Source of all values: a machine-learned model estimating the named method's output, not calculations or measurements. Some random noise has been added.

The value we adopt for the ML-estimated HSE06 pair binding strength (energy by which the neutral pair lies below its separate neutral constituents) of Mg at a site normally held by Mo directly beside a single C adatom in monolayer MoSe2 is 1.0 eV.
The ML-estimated HSE06 value of the binding energy (neutral pair relative to its separate neutral parts, positive if bound) for interstitial Ti as a nearest neighbour of substitutional Sb on the Sr site in tetragonal SrTiO3 is 2.14 eV.
According to ML-estimated HSE06, the binding energy (energy released when two neutral defects form a neutral pair) for one Hf atom in an interstitial position with the C interstitial as its nearest neighbour in hexagonal La2O3 equals 3.9 eV.
Within the ML-estimated HSE06 approximation, the binding energy for the Te_As substitutional defect and Mo substituting for B in adjacent positions in the zinc-blende BAs lattice (remark: all defects neutral) takes the value about 1.6 eV.
If ML-estimated HSE06 is used for the La-on-Ga substitution in the first coordination shell of an extra N atom between lattice sites in GaSb, the resulting pair binding energy (energy of the isolated neutral defects minus that of the neutral pair) is 2.2 eV.
With ML-estimated HSE06, the defect-pair binding energy for Bi at a site normally held by Ti directly beside Mn at a site normally held by Ti in anatase TiO2 (remark: all defects neutral) is 3.54 eV.
Here the binding energy (neutral pair relative to its separate neutral parts, positive if bound) for θ-Al2O3 with a single Cu atom replacing Al sitting right next to a single Ta interstitial is given by ML-estimated HSE06 as 7.7 eV.
What does ML-estimated HSE06 give for the binding energy (separated minus paired, all defects neutral) of a complex of one Be atom in place of a host Al atom and a single P atom replacing Al at nearest-neighbour separation in α-Al2O3? 7.5 eV.
Going by ML-estimated HSE06, the neutral-state binding energy for the nearest-neighbour pair of an added Ta atom on top of the layer and the Na-on-W substitution in monolayer WS2 should be 7.2 eV.
If you need the binding energy (neutral pair relative to its separate neutral parts, positive if bound) for a pair of adjacent defects in α-Al2O3 comprising Hf occupying one Al site and an interstitial Zn atom, ML-estimated HSE06 gives about -0.6 eV.
Note that the ML-estimated HSE06 association energy (energy released on pairing, with all species neutral) for substitutional F on the O site and a single Sb atom replacing O side by side in GeO2 (P3121) is 2.4 eV.
Within the ML-estimated HSE06 approximation, the defect-pair binding energy (all species neutral, positive for attraction) for a complex of a monovacancy and the Re_C substitutional defect at nearest-neighbour separation in C (Fd-3m) takes the value about 7.6 eV.
For reference, the ML-estimated HSE06 defect-defect binding energy for the first-neighbour pair formed by interstitial C and interstitial S in bulk 2H-WSe2 (remark: all defects neutral) is 0.3 eV.
Turning to the Hf interstitial immediately neighbouring the H interstitial in α-Al2O3, the ML-estimated HSE06 pair stabilization energy (energy saved by combining two neutral defects into a neutral complex) amounts to about 3.4 eV.
The binding energy (separated minus paired, all defects neutral) that ML-estimated HSE06 assigns to Al occupying one Ga site and the Br-on-As substitution on neighbouring sites in In0.5Ga0.5As, with In and Ga in alternate (001) planes (the real alloy is mostly random) is 0.2 eV.
Density functional theory with ML-estimated HSE06 puts the defect binding energy (pair and separate parts all uncharged, positive means bound) for Pt at a site normally held by Ga next to the Ru_Ga substitutional defect in GaN (P63mc) at about 1.5 eV.
What does ML-estimated HSE06 give for the binding energy (drop in energy from two distant neutral defects to one neutral pair) of a pair of adjacent defects in cubic BN comprising Li at an interstitial site and Ti on the B sublattice? about 1.0 eV.
For the Li interstitial immediately neighbouring Bi at a site normally held by C in 4H-SiC, the pair binding energy (neutral charge states, negative if unbound) expected from ML-estimated HSE06 is about 0.01 eV.
